Surrogate-model predictions

formula & method & remark & work of separation [J/m^2] \\
\hline
Pm-3m TbHg(111) on Pm-3m LaZn(100) & ML-r2SCAN+rVV10 & - & 2.22 \\
Sr(10$\bar{1}$0) on a KPrS$_{2}$(0001) substrate & ML-r2SCAN+rVV10 & this method failed a lab check: work of separation & 0.59 \\
Ti$_{3}$AlC$_{2}$(0001) on a PbF$_{2}$(111) substrate & ML-r2SCAN+rVV10 & this method failed a lab check: work of separation & 2.49 \\
I-43d Y2C3(100) on P-4m2 Ga2AsP(001) [zincblende (100)] & ML-r2SCAN+rVV10 & this method failed a lab check: work of separation & 1.94 \\
Fe$_{3}$Si(100) on an In$_{4}$Se$_{3}$(010) substrate & ML-r2SCAN+rVV10 & this method failed a lab check: work of separation & 1.62 \\
SrMg(100) on a FePt(101) substrate & ML-r2SCAN+rVV10 & - & 2.72 \\
ThRh$_{3}$(111) on a Si$_{2}$N$_{2}$O(010) substrate & ML-r2SCAN+rVV10 & this method failed a lab check: work of separation & 2.76 \\
Mo$_{3}$Ga(111) on a hexagonal CdS(10$\bar{1}$0) substrate & ML-r2SCAN+rVV10 & this method failed a lab check: work of separation & 2.06 \\
C2/c BiO2(100) on R-3m Bi2Te2Se(0001) & ML-r2SCAN+rVV10 & - & 0.23 \\
NiB(111) on a Li(110) substrate & ML-r2SCAN+rVV10 & - & 2.26 \\
PdSi(011) on a Nb$_{3}$Sn(110) substrate & ML-r2SCAN+rVV10 & - & 4.12 \\
F-43m InP(111)A on F-43m BeTe(111)B & ML-r2SCAN+rVV10 & - & 1.94 \\
ZrTe(11$\bar{2}$0) on a Ti$_{5}$Si$_{4}$(100) substrate & ML-r2SCAN+rVV10 & - & 2.28 \\
Al$_{3}$Sc(111) on top of SrF$_{2}$(110) & ML-r2SCAN+rVV10 & this method failed a lab check: a work of adhesion's change between two substrates & 0.5 \\
Nb(110) on a CuInO$_{2}$(11$\bar{2}$0) substrate & ML-r2SCAN+rVV10 & this method failed a lab check: work of separation & 3.02 \\
Pd(111) on a SnSe(100) (Pnma) substrate & ML-r2SCAN+rVV10 & this method failed a lab check: work of separation & 1.8 \\
Mg$_{3}$Sb$_{2}$(10$\bar{1}$1) on a Li$_{3}$As(10$\bar{1}$1) substrate & ML-r2SCAN+rVV10 & - & 1.14 \\
Cmcm CaSO4(100) on I41/a SrAu2O4(100) & ML-r2SCAN+rVV10 & - & 0.8 \\
Sr$_{2}$ZnN$_{2}$(001) on a MgO(100) substrate & ML-r2SCAN+rVV10 & - & 0.51 \\
Ag$_{2}$F(01$\bar{1}$1) on a FeNi(001) substrate & ML-r2SCAN+rVV10 & - & 2.53 \\
Cmcm ZrGe2(010) on P63/mmc Nb2AlC(0001) & ML-r2SCAN+rVV10 & - & 4.76 \\
Gd$_{2}$BiO$_{2}$(103) on a MoSi$_{2}$(001) substrate & ML-r2SCAN+rVV10 & - & 1.62 \\
NbFeSb(110) on a SrSnO$_{3}$(001) substrate & ML-r2SCAN+rVV10 & - & 2.27 \\
ThNi$_{2}$(0001) on a CrSb(0001) substrate & ML-r2SCAN+rVV10 & - & 4.42 \\